Q: What does ML-r²SCAN give for tetragonal O5AuPd4 (P4/mmm, #123)?
A: The permittivity at 633 nm (ε1) is 8.0.

Task: estimate the ML-r²SCAN result for orthorhombic SnPdMo (Pnma, #62).
Answer: permittivity at 633 nm (ε1) 4.5

Q: What does ML-r2SCAN+rVV10 give for V3Ru3Pt3Se14S4 (P-3m1)?
A: The permittivity at 633 nm (ε1) is 12.2.

Task: estimate the ML-r²SCAN result for SrSc3Zn13Si3Pt9 (P-3).
Answer: permittivity at 633 nm (ε1) -1.1

Q: What does ML-r²SCAN give for orthorhombic Ag5Y6 (Immm, #71)?
A: The permittivity at 633 nm (ε1) is -4.3.

Task: estimate the ML-r²SCAN result for rhombohedral Pt2IrBa4 (R-3m, #166).
Answer: permittivity at 633 nm (ε1) 4.1

Q: What does ML-r²SCAN give for cubic AlZnNiTi (F-43m, #216)?
A: The permittivity at 633 nm (ε1) is 3.8.

Q: What does ML-r²SCAN give for Sc8As4PS3 (R-3m)?
A: The permittivity at 633 nm (ε1) is 7.1.

Q: What does ML-r²SCAN give for orthorhombic Ag21Ga3ScMg7 (Pmm2, #25)?
A: The permittivity at 633 nm (ε1) is -16.0.

Task: estimate the ML-r²SCAN result for rhombohedral Rh4Zr3Mg (R-3m, #166).
Answer: permittivity at 633 nm (ε1) 2.2

Task: estimate the ML-r²SCAN result for orthorhombic SnInY6Ge12 (Pnnm, #58).
Answer: permittivity at 633 nm (ε1) -3.0

Q: What does ML-r²SCAN give for tetragonal AlNb5Y (P4/mmm, #123)?
A: The permittivity at 633 nm (ε1) is -4.9.